Approximate values from a learned model (not first-principles results):

Sc$_2$AgAs (P2$_1$/m)
functional: ML-r²SCAN
elastic constant C$_{12}$: 59 GPa

LaNiRuGe$_2$ (I$\bar{4}$m2)
functional: ML-r²SCAN
elastic constant C$_{12}$: 80 GPa

Sc3Zr2Cu (P4/mmm)
functional: ML-r²SCAN
elastic constant C$_{12}$: 38 GPa

Hf2BiCs (P4/mmm)
functional: ML-r²SCAN
elastic constant C$_{12}$: 25 GPa

La$_2$Au$_2$Zn$_3$ (C2/m)
functional: ML-r²SCAN
elastic constant C$_{12}$: 62 GPa

Au$_5$BO$_4$ (Fmm2)
functional: ML-r²SCAN
elastic constant C$_{12}$: 68 GPa

InGeTe (Pnma)
functional: ML-r2SCAN+rVV10
elastic constant C$_{12}$: 21 GPa

Eu$_8$In$_3$ (P$\bar{1}$)
functional: ML-r²SCAN
elastic constant C$_{12}$: 18 GPa

Ta$_5$Sc$_5$Sn$_6$ (Amm2)
functional: ML-r²SCAN
elastic constant C$_{12}$: 87 GPa

AsPO$_4$ (P4$_1$)
functional: ML-r2SCAN+rVV10
elastic constant C$_{12}$: 18 GPa

AlPdSn (F-43m)
functional: ML-r²SCAN
elastic constant C$_{12}$: 88 GPa

K$_2$RbAlF$_6$ (R$\bar{3}$m)
functional: ML-r²SCAN
elastic constant C$_{12}$: 26 GPa

CuRh$_4$Ni$_3$ (C2/m)
functional: ML-r²SCAN
elastic constant C$_{12}$: 177 GPa

Rh$_2$ZrSn (Pmmn)
functional: ML-r²SCAN
elastic constant C$_{12}$: 134 GPa

Sc$_2$Co$_5$Ni$_2$Pd$_2$Rh$_5$ (I4mm)
functional: ML-r²SCAN
elastic constant C$_{12}$: 119 GPa

Nb$_2$PtCu$_6$ (C2/m)
functional: ML-r2SCAN+rVV10
elastic constant C$_{12}$: 149 GPa

CaMg$_2$Au$_4$Hf (P3m1)
functional: ML-r²SCAN
elastic constant C$_{12}$: 75 GPa

Ti$_3$Ni$_3$Ge$_2$N (P$\bar{6}$2m)
functional: ML-r²SCAN
elastic constant C$_{12}$: 127 GPa

BaTbP$_{10}$O$_2$ (P2$_1$/c)
functional: ML-r²SCAN
elastic constant C$_{12}$: 26 GPa

Sc$_2$MnZn (P4/mmm)
functional: ML-r²SCAN
elastic constant C$_{12}$: 43 GPa

Mg$_2$NiCu (Fm$\bar{3}$m)
functional: ML-r²SCAN
elastic constant C$_{12}$: 77 GPa

Sr5OS4 (I4)
functional: ML-r2SCAN+rVV10 and r2SCAN
elastic constant C$_{12}$: 30 GPa

Ta$_2$Mo$_7$S$_2$ (I4/mmm)
functional: ML-r2SCAN+rVV10
elastic constant C$_{12}$: 132 GPa

NbFeMoAs2 (P1)
functional: ML-r²SCAN
elastic constant C$_{12}$: 105 GPa

Mn$_2$Rh$_4$Zn$_3$ (P$\bar{3}$m1)
functional: ML-r²SCAN
elastic constant C$_{12}$: 127 GPa

Ti$_2$RuAg (P4/mmm)
functional: ML-r²SCAN
elastic constant C$_{12}$: 95 GPa

Sr4Ru4O11 (Pm)
functional: ML-r²SCAN
elastic constant C$_{12}$: 119 GPa

SrCoAuZn$_2$ (P4/nmm)
functional: ML-r²SCAN
elastic constant C$_{12}$: 36 GPa

La$_2$HfZrP$_4$ (P2/m)
functional: ML-r²SCAN
elastic constant C$_{12}$: 54 GPa

V6RhNi (Pm-3)
functional: ML-r²SCAN
elastic constant C$_{12}$: 127 GPa

NbFe3AuSe10 (P1)
functional: ML-r²SCAN
elastic constant C$_{12}$: 21 GPa

SrMg5Ni3Ag4Sn2 (C2/c)
functional: ML-r²SCAN
elastic constant C$_{12}$: 51 GPa